Estimated by a model fitted to DFT

According to estimated HSE06, Pd substituting for Si paired with an extra, interstitial Co atom in diamond cubic Si [Fd-3m] has a neutral-state association energy of 1.2 eV.
According to estimated r2SCAN, vacancy-mediated Cd_Ni (V_Ni partner) in fluorite-type NiSi2 has a long-range migration barrier of 3.12 eV.
According to estimated HSE06, a nearest-neighbor pair of a vacancy on the Si site and P on the N site in β-Si3N4 has a binding energy (positive if they attract) (between neutral defects) of 5.94 eV.
According to surrogate HSE06, a Fe_i interstitial beside C at an O site in monoclinic ZrO2 [P21/c] has an equilibrium binding energy at the host's own trapped hole's level of -2.85 eV.